Estimates only: a machine-learned model predicted what each named method would give, and no value below is a calculation or measurement. Some random noise has been added.

The segregation energy (best interface site versus semiconductor bulk, negative values favour pile-up) for an extra Ag atom between lattice sites at the interface of W on Ge(111) (remark: an idealized interface), according to ML-r2SCAN, is about -1.7 eV.
With the ML-r2SCAN functional, the interfacial segregation energy for the LaGa2/Si(001) heterointerface hosting Cl at an interstitial site (remark: an idealized interface) works out to about -4.0 eV.
The segregation energy per dopant atom obtained with ML-r2SCAN for an interstitial C atom located at the Si(111)/Pd (fcc) boundary (remark: an idealized interface) is -1.55 eV.
In ML-r2SCAN, the segregation energy per atom (most stable interface position minus a position inside the semiconductor) associated with one Sb atom in place of a host Si atom in the interfacial region of amorphous Zr0.9Y0.1O1.95/Si(001) (remark: an idealized interface; a learned potential made the glass) is about -0.2 eV.
System: substitutional N where ZrB12 meets Si(110) (remark: an idealized interface); functional: ML-r2SCAN; bulk-to-interface segregation energy: -1.8 eV.
Our ML-r2SCAN estimate of the segregation energy for the Hf3Ge2/Si(001) heterointerface hosting the Li interstitial (remark: an idealized interface) is -0.3 eV.
Going by ML-r2SCAN, the segregation energy (negative when the best interface site is more stable than a site inside the semiconductor) for Zr2Si (relaxed from COD 2310931) on Si(111) with interstitial Cl at the interface (remark: an idealized interface) should be -2.53 eV.
The ML-r2SCAN number for the interface segregation energy (lowest-energy interface site minus semiconductor bulk site) of a substitutional Al atom at the interface of Ge(001) with an overlayer of Mo3Si (remark: an idealized interface) is -1.17 eV.
For the Ru interstitial at the buried interface of Ni (fcc)-covered SiGe(110) (remark: an idealized interface), the ML-r2SCAN interface segregation energy (referenced to the dopant inside the semiconductor, negative if the best interface site attracts it) is about -2.5 eV.
System: the Nb_i defect at the plane of contact between TiAl2 and Si(110) (remark: an idealized interface); functional: ML-r2SCAN; interface segregation energy (lowest-energy interface site minus semiconductor bulk site): about -1.9 eV.
What does ML-r2SCAN give for the segregation energy (negative when the best interface site is more stable than a site inside the semiconductor) of an interface between ZrGe2 and Ge(111) containing an extra Ru atom between lattice sites (remark: an idealized interface)? -3.3 eV.
The ML-r2SCAN result for the segregation energy per atom (most stable interface position minus a position inside the semiconductor) of the Sn_Si substitutional defect placed at the PdGe (MnP type)-on-Si(001) interface (remark: an idealized interface) is -0.6 eV.
ML-r2SCAN puts the minimum segregation energy (interface minus semiconductor interior, at the most favourable site) for a single F interstitial at the Rh/Si(001) interface (remark: an idealized interface) at -1.89 eV.
The entry for the Cl_i defect at the buried interface of NiSi2 (fluorite type)-covered SiGe(110) (remark: an idealized interface) records the ML-r2SCAN bulk-to-interface transfer energy (dopant energy at the best interface site minus that in the semiconductor) as -1.2 eV.
For amorphous CaO on Si(001) with an extra Li atom between lattice sites at the interface (remark: an idealized interface; a learned potential made the glass), the segregation energy per atom (most stable interface position minus a position inside the semiconductor) expected from ML-r2SCAN is -0.9 eV.
As for the C_i defect placed at the Hf5Sn3-on-Ge(001) interface (remark: an idealized interface), the interface segregation energy (lowest-energy interface site minus semiconductor bulk site) with ML-r2SCAN comes out at -3.09 eV.
